Pmc21 InGaN2(100) [wurtzite (11-20)] on a P63/mmc HfSe2(0001) substrate / ML-r²SCAN+rVV10 (remark: this method failed a lab check) / work of separation (WoS) 0.43 J/m2
GaN–amorphous Y0.9Sc0.1O1.29N0.14 interface / ML-r²SCAN with hybrid band edges (remark: a learned potential made the glass; this method failed a lab check) / electron barrier from GaN into Y0.9Sc0.1O1.29N0.14 1.29 eV
FeBe3 (111) surface (Pm-3m) / ML-PBEsol / electron work function 5.23 eV
NdGd3Ge4O14 (01-15) surface (R-3m), from the bulk band edges / ML-r²SCAN (remark: 4f levels left out) / ionization energy 6.74 eV